Approximate values: calculated results with some random noise added.

We report the approximate r2SCAN segregation energy from bulk GaN for an interstitial copper atom at the interface of In0.25Ga0.75N grown on (0001)-oriented GaN (sheet concentration of 2.85×10¹⁴ atoms/cm²) as about -0.52 eV.
The table lists the approximate r2SCAN ΔE_seg (deepest site) for Ag alloyed with K (T = 550 K) as about -0.79 eV.
Approximate HSE06 (Ansatz, on a learned potential's structure, coarse mesh) segregation energy normalized by the number of defects for a Σ19(331) Rh grain boundary with S at interstitial site 1 and N at the loose substitutional site: about -0.9 eV.
Applied to the (N_{O}–P_{Ge}) defect complex in alpha-quartz GeO2, approximate HSE06 gives the pairing energy for neutral defects (positive if bound) as 3.19 eV.
The table lists the approximate r2SCAN free energy of grain boundary segregation for Cu alloyed with Au (T = 450 K) as about -0.26 eV.
We report the approximate r2SCAN single-vacancy formation energy for Ga migration by the vacancy mechanism in Cu (Fm-3m, fcc, on Cu's site, paired with a vacancy of Cu) as about 0.93 eV.
The approximate r2SCAN energy barrier for three-dimensional migration for Fe migration by the vacancy mechanism in GaSb (F-43m, zinc-blende, on Ga's site, paired with a vacancy of Ga, charge -3, unpaired electrons: 5) is about 1.41 eV.
When S migration by the vacancy mechanism in GaP (F-43m, zinc-blende, on P's site, paired with a vacancy of P, charge +2) (remark: The guest and the vacancy have formal charges of one sign, so they may repel, and be kept together only by the definition) is treated with approximate HSE06, the maximum E_saddle among steps that move the dopant is 2.1 eV.
Approximate HSE06 predicts the E_mig along [0 0 1] for Cr migration by the interstitial mechanism in SiO2 (P3221, α-quartz, charge +2, unpaired electrons: 4) to be about 0.5 eV.
For the shift in band alignment of Si0.5Ge0.5 with respect to silicon of the Si0.5Ge0.5/Si(001) interface containing O interstitials (sheet concentration of 1.69×10¹⁴ atoms/cm²) (remark: the alloy is an ordered stand-in), approximate HSE06 yields 0.08 eV.
For reference, the approximate HSE06 segregation energy from bulk AlN for Sb in place of N at the interface of AlN on GaN(0001) (2.85×10¹⁴ per cm²) is about -1.87 eV.
We consider the (F_{O}–F_{O}) defect complex in α-Al2O3, for which the approximate HSE06 pairing energy for neutral defects (positive if bound) is 2.76 eV.
In the case of As_Si at the a-Ti0.33(Si,Ge)0.67/Si0.5Ge0.5 contact (sample 4, plane 1, site 3, neighbors: 2 Ti, 2 Ge, 2 Si), the change in electron Schottky barrier height from approximate r²SCAN (VASP, relaxed) is -0.06 eV.
